Learned estimates of DFT results for known or invented materials.

| crystal | symmetry | system | theory | remark | (0/+) charge transition level above the VBM [eV] |
|---|---|---|---|---|---|
| trigonal HgNi6O7 | P-3m1 | substitutional F impurity at the O site (F_O) | ML-r²SCAN with HSE06 band edges | further charges may be stable | 2.0 |